Estimates for ideal, clean interfaces

Task: estimate the ML-predicted r²SCAN+rVV10 result for a film of cubic VN(100) on tetragonal Na₄OI₂(001) (remark: this method failed a lab check: work of separation).
Answer: ideal work of separation (W_sep) 0.26 J m-2

Q: What does ML-predicted r²SCAN+rVV10 give for a film of cubic Ir₂P(111) on hexagonal MgB₂(101̄0)?
A: The ideal work of separation (W_sep) is 4.13 J m-2.

Task: estimate the ML-predicted r²SCAN+rVV10 result for P2/c GdTaO4(001) on R-3 ZnSnF6(01-12).
Answer: ideal work of separation (W_sep) 1.22 J m-2

Task: estimate the ML-predicted r²SCAN+rVV10 result for the Ce(001)/matlockite-type BiOCl(001) interface (remark: this method failed a lab check: a work of adhesion's change between two substrates).
Answer: separation work 1.08 J m-2

Q: What does ML-predicted r²SCAN+rVV10 give for Cmcm TaB(001) on Cmcm SrSn(010)?
A: The ideal work of separation (W_sep) is 2.03 J m-2.

Task: estimate the ML-predicted r²SCAN+rVV10 result for P-3m1 ZrTe2(0001) on Fm-3m Pd(111).
Answer: ideal work of separation (W_sep) 1.51 J m-2

Q: What does ML-predicted r²SCAN+rVV10 give for a film of orthorhombic RbO(011) on orthorhombic CaNb₂O₄(010)?
A: The ideal work of separation (W_sep) is 1.25 J m-2.

Task: estimate the ML-predicted r²SCAN+rVV10 result for a film of cubic LuMg(100) on cubic Cu(100).
Answer: ideal work of separation (W_sep) 3 J m-2

Task: estimate the ML-predicted r²SCAN+rVV10 result for I4/mmm Y2BiO2(001) on P-3m1 AgScSe2(10-14) (remark: this method failed a lab check: work of separation).
Answer: ideal work of separation (W_sep) 2.14 J m-2

Task: estimate the ML-predicted r²SCAN+rVV10 result for a film of tetragonal GeO₂(100) on trigonal Mg₃Sb₂(101̄1).
Answer: ideal work of separation (W_sep) 0.88 J m-2

Q: What does ML-predicted r²SCAN+rVV10 give for a film of tetragonal ZnAl₂Te₄(100) on tetragonal AgAlSe₂(101)?
A: The ideal work of separation (W_sep) is 0.54 J m-2.

Task: estimate the ML-predicted r²SCAN+rVV10 result for R-3m CuCrO2(01-12) on I4/mmm Ba2SnO4(001).
Answer: ideal work of separation (W_sep) 0.89 J m-2

Q: What does ML-predicted r²SCAN+rVV10 give for a film of cubic ScNi₂(111) on orthorhombic CaAg(010)?
A: The ideal work of separation (W_sep) is 2.44 J m-2.

Task: estimate the ML-predicted r²SCAN+rVV10 result for P4/mbm V3B2(110) on P63/mmc TaS2(0001).
Answer: ideal work of separation (W_sep) 3.19 J m-2

Task: estimate the ML-predicted r²SCAN+rVV10 result for a film of cubic TbTe(100) on cubic CoSi(100).
Answer: ideal work of separation (W_sep) 2 J m-2

Task: estimate the ML-predicted r²SCAN+rVV10 result for a film of rhombohedral RbPrSe₂(101̄1) on rhombohedral AlF₃(112̄0).
Answer: ideal work of separation (W_sep) 0.66 J m-2